Surrogate-model predictions

When an O<sub>Se</sub>-Cl<sub>Se</sub> pair in ZnSe is calculated with ML-estimated HSE06, the complex binding energy for neutral defects (> 0 is attractive) is 0.15 eV. When a C<sub>i</sub>-Hf<sub>Al</sub> pair in AlN is calculated with ML-predicted HSE06, the complex binding energy for Fermi energy at mid-gap (> 0 is attractive) is 0.79 eV.